compound	symmetry	theory	interband ε2 at 1 eV
ScMnP	P4/nmm	ML-DFT-r2SCAN	27.8
Mo2Ir3Al6	C2/m	ML-DFT-r2SCAN	23.5
ZrW3B4	Pmm2	ML-DFT-r2SCAN	40.4
NbPt3	Pm-3m	ML-DFT-r2SCAN	31.1
Ba2ScPd4Ge3	P-4m2	ML-DFT-r2SCAN	28.4
Rh2CuIn	Fm-3m	ML-DFT-r2SCAN	21.9
YHfSi	Pnma	ML-DFT-r2SCAN	25.6
Ni2CrPt	Fm-3m	ML-DFT-r2SCAN	47.0
Mg3Pd4Au2	C2/m	ML-DFT-r2SCAN	26.1
Rh3InSiSe2	R-3m	ML-DFT-r2SCAN	26.9
Ta14RuPd	Cmmm	ML-DFT-r2SCAN	45.5
Hf2NbC	C2/m	ML-DFT-r2SCAN	33.2
Y6CuAu5	Cmmm	ML-DFT-r2SCAN	23.8
LaPt2ZnPd2	P-3m1	ML-DFT-r2SCAN	35.6
Tm2Co7Rh5Au	I4/mmm	ML-DFT-r2SCAN	46.9
La6SiAs2S3	C2/m	ML-DFT-r2SCAN	2.43